Properties predicted by machine learning for real and hypothetical materials (not first-principles results).

LaCo<sub>2</sub> intermetallic [Fd-3m, No. 227]; ML-PBEsol; ρ(300 K) 51 micro-ohm cm